Estimates, from a fitted model

For each compound: ML-estimated forbidden gap [electron volts]; ML-estimated melting point [K]; ML-estimated heat of formation [eV/atom]
Si0.4Ge1.6H6S is 4.81, 346, -0.04
CdTe0.97O0.03 is 1.34, 1258, -0.50
SrSn0.9Al0.1O3 is 4.35, 2076, -2.7
CsSn0.8Ge0.2Br3 is 1.88, 721, -1.4
K4GeF6 is 6.03, 809, -2.8
FeGa3TmK3O9 is 3.17, 1511, -2.3
Cu0.3008Ag0.0192Bi2Se3 is 0.67, 942, -0.32
Cu2Ga0.02Ge0.98Se3 is 1.01, 976, -0.30